Machine-learning estimates, not calculations

We ran surrogate r2SCAN+rVV10 on P4/mmm TaRu(110) on P6/mmm MgB2(0001) and found that its work of separation is 6.1 J/m². We ran surrogate r2SCAN+rVV10 on K(110) deposited on Ti2N(110) (remark: this method has passed no lab check, and failed one on pairs that react) and found that its work of separation is 1 J/m². We ran surrogate r2SCAN+rVV10 on Pnnm Pd2B(110) grown on Fm-3m VN(100) and found that its work of separation is 1.7 J/m². We ran surrogate r2SCAN+rVV10 on Fddd TiGe2(001) grown on P6_3/mmc LaSeF(0001) (remark: this method failed a lab check: work of separation) and found that its work of separation is 1.1 J/m². We ran surrogate r2SCAN+rVV10 on Pm-3m TiIr3(110) grown on Fm-3m CoSi2(111) and found that its work of separation is 4.5 J/m². We ran surrogate r2SCAN+rVV10 on P6/mmm VB2(10-11) grown on P6/mmm LaCu2(10-10) and found that its work of separation is 3.2 J/m². We ran surrogate r2SCAN+rVV10 on Re(0001) deposited on PtCoO2(01−12) (remark: this method has passed no lab check, and failed one on pairs that react) and found that its work of separation is 3.1 J/m². We ran surrogate r2SCAN+rVV10 on I4/mcm Ta2Si(101) grown on Fm-3m Co2FeAl(100) and found that its work of separation is 4.5 J/m². When P-3m1 PtTe2(0001) grown on Fm-3m Rh2P(111) is calculated with surrogate r2SCAN+rVV10, the work of separation is 1.7 J/m². When Pnma CoB(110) grown on I-4 Zr3Te(110) is calculated with surrogate r2SCAN+rVV10, the work of separation is 5.2 J/m². When Pnma Ru2Si(010) on F-43m TaRuSb(110) is calculated with surrogate r2SCAN+rVV10 (remark: this method failed a lab check: work of separation), the work of separation is 4.2 J/m². When Pbam Y4C5(010) grown on R-3m Bi2Te3(0001) is calculated with surrogate r2SCAN+rVV10 (remark: this method failed a lab check: work of separation), the work of separation is 1.7 J/m².